Estimated by a model fitted to DFT

With ML-HSE06, we obtain for a complex of F at an O site and a Mn_i interstitial in monoclinic HfO2 [P21/c] (remark: shallow levels aren't counted) a distance of the 0/-1 level below the conduction band of 0.32 eV.